Estimated by a model fitted to DFT

{"compound": "silicon", "system": "P on the Si sublattice with Ni substituting for Si as its nearest neighbour", "method": "ML-predicted HSE06", "remark": "shallow levels aren't counted", "(0/-1) level measured from the valence band maximum [eV]": 1.04}
{"compound": "zircon (ZrSiO4)", "system": "nearest-neighbour pair of the O_Si substitutional defect and the Cu_Si substitutional defect", "method": "surrogate HSE06", "energy released by the reaction Cu_Si(-1) + O_Si(0) → Cu_Si–O_Si(-1) [eV]": 1.16}
{"compound": "Cu2O", "space_group": "Pn-3m", "system": "mobile interstitial Ta in charge state +5, cuprite", "method": "surrogate HSE06", "migration energy [eV]": 1.19}
{"compound": "alpha-quartz SiO2", "space_group": "P3221", "system": "nearest-neighbour configuration of the Na_i defect and the K_i defect", "method": "ML-estimated HSE06", "remark": "shallow levels aren't counted", "+2/0 thermodynamic level below the CBM [eV]": 2.65}
{"compound": "anatase TiO2", "system": "Lu on the Ti sublattice immediately neighbouring the La_Ti substitutional defect", "method": "surrogate HSE06", "binding energy (positive if they attract) (La_Ti(0) + Lu_Ti(0) → La_Ti–Lu_Ti(0)) [eV]": 0.33}
{"compound": "bixbyite In2O3", "space_group": "Ia-3", "system": "Fe_In substitutional defect next to substitutional Ga on the In site", "method": "estimated HSE06", "binding energy (positive if they attract) (Fe_In(+1) + Ga_In(+1) → Fe_In–Ga_In(+2)) [eV]": 0.01}
{"compound": "GaAs", "system": "vanadium in an interstitial position next to a missing arsenic atom", "method": "ML-HSE", "binding energy Eb ((v_As–vanadium_i)•• formed from v_As• + vanadium_i•, > 0 is attractive) [eV]": 1.01}
{"compound": "β-Si3N4", "space_group": "No. 176", "system": "vanadium diffusing interstitially, charge state +1", "method": "estimated r²SCAN", "migration barrier [eV]": 0.63}
{"compound": "zinc-blende AlAs", "system": "Ga_As substitutional defect in the first coordination shell of O substituting for As", "method": "ML-HSE06", "energy lowering upon pairing, Ga_As(-2) + O_As(-1) → Ga_As–O_As(-3) [eV]": -0.22}
{"compound": "ceria (CeO2)", "space_group": "Fm-3m", "system": "F_O-Mn_Ce pair", "method": "ML-estimated HSE06", "pair binding energy for a Fermi level at mid-gap [eV]": 0.28}
{"compound": "tungstenite (WS2)", "space_group": "P63/mmc", "system": "interstitial Na beside interstitial Fe", "method": "ML-predicted HSE06", "pair binding energy (Fe_i(0) + Na_i(+1) → Fe_i–Na_i(+1)) [eV]": 0.09}
{"compound": "SiC", "space_group": "P63mc", "system": "vacancy-mediated indium diffusion, 4H, on Si's site, paired with a vacancy of Si, charge -2", "method": "surrogate r2SCAN", "migration enthalpy [eV]": 3.48}
{"compound": "tetragonal SrTiO3", "system": "Si on O's site next to Si on Ti's site", "method": "estimated HSE06", "energy lowering upon pairing, Si_O(+2) + Si_Ti(0) → Si_O–Si_Ti(+2) [eV]": 0.97}
{"compound": "rock-salt MgO", "system": "interstitial Co next to interstitial Co", "method": "ML-HSE06", "remark": "shallow levels aren't counted", "+2/+1 level relative to the VBM [eV]": 4.84}
{"compound": "La2O3", "space_group": "P-3m1", "system": "+2 state of Se_O with a neighbouring V_O, hexagonal", "method": "estimated r2SCAN", "long-range migration barrier [eV]": 1.73}
{"compound": "GaP", "space_group": "F-43m", "system": "Ca_Ga–V_Ga pair, q = -4, zinc-blende", "method": "ML-estimated r2SCAN", "migration barrier [eV]": 2.23}